Machine-learning estimates, not calculations

compound, system, theory, result
tetragonal SrTiO3, 1NN complex of Sc on the Ti sublattice with the Y_Ti substitutional defect, estimated HSE06, fixed-charge binding energy for Sc_Ti(-1) + Y_Ti(-1) + h⁺ → Sc_Ti–Y_Ti(-1) -0.01 eV
wurtzite AlN, C_N-Fe_i pair, ML-predicted HSE06, binding energy associated with C_N(-1) + Fe_i(0) → C_N–Fe_i(-1) 0.32 eV